# A fitted model's guesses for known or invented materials

TlNi(BO3)2 (R-3), Ni and Tl on each other's sites, charge: 0 by ML-r²SCAN+U -> energy cost of swapping two nearby atoms 1.35 eV